These calculated values have been blurred a little, so none is exact

Formula & Symmetry & System & Functional & Remark & Result \\
\hline
β-Si3N4 & - & C_N-V_N pair & approximate HSE06 & - & ε(-1/-2) measured down from the conduction band edge 1.63 eV \\
monoclinic HfO2 & - & complex of one Si atom in place of a host Hf atom and In on the Hf sublattice at nearest-neighbour separation & approximate HSE06 & the host may rearrange around In_Hf–Si_Hf(+1) & charge transition level (+1/0) below the conduction band minimum 4.88 eV \\
hexagonal La2O3 & - & nearest-neighbour configuration of a vacancy on the La sublattice and N on the O sublattice & approximate HSE06 & N_O–v_La(+4) may not be converged & E_C − ε(+4/+2) 3.29 eV \\
diamond-cubic Ge & Fd-3m & Si at a site normally held by Ge next to the Ge monovacancy & approximate HSE06 & Si_Ge–v_Ge(-4) is lower with its parts further apart; at or just beyond a band edge in HSE06 & depth of the -3/-4 level below the CBM 0.15 eV \\
α-quartz SiO2 & - & nearest-neighbor pair of S replacing an O atom and a C_Si substitution & approximate HSE06 & C_Si–S_O(-2) can rearrange into a lower defect; some electrons of C_Si–S_O(-2) may be the host's own; C_Si–S_O can rearrange into a lower defect; the host may rearrange around C_Si–S_O(-2) & depth of the -1/-2 level below the CBM 0.73 eV \\
3C-SiC & - & V_C defect with substitutional P on the Si site as its nearest neighbour & approximate HSE06 & - & transition level below conduction band (+1/0) -0.04 eV \\